Machine-learning estimates, not calculations

Compound & Symmetry & System & Method & Remark & Result \\
\hline
monoclinic HfO2 & - & Zr_Hf-H_i pair & surrogate HSE06 & - & binding energy of the complex formed via Zr_Hf(0) + H_i(-1) → Zr_Hf–H_i(-1) 0.11 eV \\
beta-Ga2O3 & - & substitutional Na on the Ga site adjacent to F at a site normally held by O & surrogate HSE06 & - & binding energy (positive if they attract) (F_O(+1) + Na_Ga(-1) → F_O–Na_Ga(0)) 1.31 eV \\
monoclinic ZrO2 & P21/c & 1NN complex of substitutional W on the Zr site with a single Mg atom replacing Zr & estimated HSE06 & shallow levels aren't counted & ε(0/-1) referenced to the valence band edge 3.4 eV \\
wurtzite AlN & - & vacancy of Al next to interstitial N & ML-HSE06 & shallow levels aren't counted & depth of the +3/+2 level below the CBM 5.42 eV \\
Ge & - & vanadium interstitial adjacent to Au on a lattice site & ML-HSE & shallow levels aren't counted & (+/0) thermodynamic transition level below the conduction band edge 0.61 eV \\
rutile TiO2 & - & Lu on Ti's site next to Sc on Ti's site & estimated HSE06 & - & stabilization energy of the pair in Lu_Ti(+1) + Sc_Ti(0) → Lu_Ti–Sc_Ti(+1) 0.49 eV \\
SiC & - & Mg interstitial [+2], 3C & estimated r2SCAN & - & kinetic barrier to long-range diffusion 2.37 eV \\
cubic BN & - & Ti_B-Cr_i pair & ML-predicted HSE06 & - & binding energy, neutral complex from neutral partners 1.96 eV \\
Y3Al5O12 & Ia-3d & migration of interstitial germanium, garnet, charge -2 & surrogate r2SCAN & - & kinetic barrier to long-range diffusion 0.86 eV \\
bixbyite In2O3 & - & interstitial H directly beside one P atom in place of a host In atom & estimated HSE06 & - & energy released by the reaction P_In(+2) + H_i(+1) → P_In–H_i(+3) 0.14 eV \\
β-Si3N4 & - & substitutional Cd on the Si site immediately neighbouring one In atom in place of a host Si atom & surrogate HSE06 & - & energy released by the reaction Cd_Si(-1) + In_Si(-1) → Cd_Si–In_Si(-2) -0.43 eV \\
hcp Co & - & P on the Co site paired with a Co vacancy & ML-estimated r2SCAN & - & kinetic barrier to long-range diffusion 0.86 eV \\
diamond (C) & - & manganese interstitial beside aluminum replacing a carbon atom & ML-HSE06 & shallow levels aren't counted & transition level below conduction band (+2/+1) 5.17 eV \\
wurtzite ZnO & - & extra Li atom between lattice sites immediately neighbouring the V_Zn defect & ML-HSE06 & shallow levels aren't counted & transition level above valence band (0/-1) 0.41 eV \\
ZnTe & F-43m & Ge migration by the interstitial mechanism, zinc-blende, charge 0 & estimated r2SCAN & - & rate-limiting migration barrier 0.56 eV \\
zinc-blende ZnSe & F-43m & complex of a Li_Zn substitution and Li at a Zn site & ML-estimated HSE06 & - & complex binding energy, Li_Zn(-1) + Li_Zn(-1) → Li_Zn–Li_Zn(-2) -0.43 eV \\
zinc-blende GaP & - & single Be interstitial directly beside an extra H atom between lattice sites & ML-HSE06 & - & neutral-state association energy 1.61 eV \\
AlAs & F-43m & vacancy-mediated Ga_As (V_As partner) with charge +3, zinc-blende & ML-estimated HSE06 & - & migration barrier 2.32 eV \\
Cu2O & Pn-3m & Al on the Cu sublattice as a nearest neighbour of C at an interstitial site & surrogate HSE06 & - & fixed-charge binding energy (q = 0) 1.93 eV \\
GaAs & F-43m & Hf migration by the interstitial mechanism, zinc-blende, charge +1 & ML-estimated r2SCAN & - & migration enthalpy 1.99 eV \\
cubic Sc2O3 & Ia-3 & C_Sc-Ti_Sc complex & ML-HSE06 & shallow levels aren't counted & distance of the -1/-2 level below the conduction band 1.03 eV \\
wurtzite GaN & P63mc & F interstitial and the Mn_i defect side by side & surrogate HSE06 & - & binding energy (attraction positive) for F_i(-1) + Mn_i(0) → F_i–Mn_i(-1) 0.48 eV \\
sinoite (Si2N2O) & - & S_N-C_i pair & surrogate HSE06 & shallow levels aren't counted & thermodynamic 0/-1 level above the valence band 3.22 eV \\
HfZrO4 & Pc & first-neighbour pair formed by an interstitial Fe atom and one O atom in an interstitial position, an ordered alloy & ML-HSE06 & - & binding energy for E_F pinned at the conduction band's bottom 0.27 eV \\
alpha-quartz SiO2 & P3221 & nearest-neighbour configuration of the Cr interstitial and Mg occupying one Si site & ML-HSE06 & shallow levels aren't counted & +1/0 charge-state transition energy above the VBM 2.85 eV \\
α-Al2O3 & - & Hf occupying one Al site next to a single Ag atom replacing Al & estimated HSE06 & - & binding energy, neutral complex from neutral partners 6.34 eV \\
zinc-blende BAs & - & nearest-neighbor pair of a Ni atom at an interstitial site and F on the As site & ML-predicted HSE06 & shallow levels aren't counted & E_C − ε(+1/0) 1.18 eV \\
CuAu-I ordered InGaAs2 & P-4m2 & complex of one Cl atom in an interstitial position and the Cu-on-Ga substitution at nearest-neighbour separation, an ordered alloy & ML-HSE06 & - & binding energy of the neutral pair 1.26 eV \\
HfSiO4 & - & interstitial Au atom in charge state +2, zircon-type & estimated r2SCAN & - & migration energy 0.62 eV \\
bulk 2H-MoS2 & - & interstitial Cu atom paired with one K atom in an interstitial position at nearest-neighbour distance & ML-estimated HSE06 & - & binding energy (attraction positive) for Cu_i(+1) + K_i(+1) → Cu_i–K_i(+2) -0.25 eV \\
SiGe, ordered as zinc blende (the real alloy is random) & - & As_Si-S_Ge pair & ML-estimated HSE06 & - & binding energy with the Fermi level at the valence band's top -0.34 eV \\
zinc-blende InP & - & complex of F on the P site and Sn replacing an In atom & ML-HSE06 & shallow levels aren't counted & thermodynamic +1/0 level above the valence band 1.25 eV \\